Estimates for ideal, clean interfaces

[ML-estimated r2SCAN+rVV10] Heusler Co2FeSi(110)/cubic CoSi2(110) interface: work of separation = 4 J/m²
[ML-estimated r2SCAN+rVV10] cubic ErSb(100)/tetragonal CuAl2(110) interface: work of separation = 1.4 J/m²
[ML-estimated r2SCAN+rVV10] cubic SrO(100)/antiperovskite K3AuO(100) interface: work of separation = 0.4 J/m²
[ML-estimated r2SCAN+rVV10] I4/mcm Nb5Si3(100) on Fm-3m Pt(100): work of separation = 5.7 J/m²
[ML-estimated r2SCAN+rVV10] hexagonal Ru(10-10)/orthorhombic BaI2(001) interface (remark: this method failed a lab check: work of separation): work of separation = 1.2 J/m²
[ML-estimated r2SCAN+rVV10] Im-3m Mo(110) on Immm LiC(011) (remark: this method failed a lab check: work of separation): work of separation = 2.1 J/m²
[ML-estimated r2SCAN+rVV10] bcc W(100)/γ-Li3PO4(100) interface (remark: this method failed a lab check: work of separation): work of separation = 0.9 J/m²
[ML-estimated r2SCAN+rVV10] CsCl-type TmTl(100)/hexagonal Sr(10-11) interface: work of separation = 1.7 J/m²
[ML-estimated r2SCAN+rVV10] P4/mbm Nb3Si2(100) on I4/mcm Nb5Si3(110): work of separation = 4.2 J/m²
[ML-estimated r2SCAN+rVV10] hexagonal Hf5Al3N(10-11)/rhombohedral RbErO2(10-14) interface (remark: this method failed a lab check: work of separation): work of separation = 1.6 J/m²
[ML-estimated r2SCAN+rVV10] cubic GaP(100)/β-Lu2Si2O7(110) interface: work of separation = 1 J/m²
[ML-estimated r2SCAN+rVV10] TiSi2(010) (Fddd)/wurtzite-derived Mg2PN3(100) interface (remark: this method failed a lab check: work of separation): work of separation = 1.2 J/m²
[ML-estimated r2SCAN+rVV10] cubic LaSb(100)/tetragonal Cr5B3(112) interface: work of separation = 2.4 J/m²
[ML-estimated r2SCAN+rVV10] calcite-structured MgCO3(10−14)–Ba(110) interface (remark: this method failed a lab check: a work of adhesion's change between two substrates): work of separation = 0.7 J/m²
[ML-estimated r2SCAN+rVV10] Pm-3m CoAl(110) on Pnma Co2Si(100): work of separation = 4.1 J/m²
[ML-estimated r2SCAN+rVV10] ruthenium diboride-structured RuB2(110)–Pb(001) interface (remark: this method has passed no lab check, and failed one on pairs that react): work of separation = 1.6 J/m²